{"compound": "Cr", "space_group": "P2/m", "method": "ML-DFT (r2SCAN)", "average interband dielectric loss factor ε″ over the 800–2500 nm band": 24.8}
{"compound": "PuTaMnMo₂O₁₁", "space_group": "C2/c", "method": "ML-r²SCAN+U", "lattice vibrational free energy at 600 K [meV per atom]": -56}
{"compound": "Zr2PdRu3", "space_group": "P4/mmm", "method": "ML-DFT (r2SCAN)", "minimum Drude plasma frequency over polarization directions [eV]": 3.55}
{"compound": "SrAu₂CuGa₄", "space_group": "R3̄m", "method": "ML-DFT (r2SCAN)", "localised surface plasmon Q factor (−ε1/ε2) for 633 nm light": 0.37}